# Properties predicted by machine learning for real and hypothetical materials

C1 Co1 Zr6 (P63cm, hexagonal) was studied in ML-r2SCAN meta-GGA, where its elastic stiffness constant C12 equals 80 GPa.

Within ML-r2SCAN meta-GGA, C1 Dy1 Hf2 Si1 (Cmcm, orthorhombic) is found to have a volume-normalized absorption cross section of a small nanosphere in water (400–700 nm) of 14.4 μm²/μm³.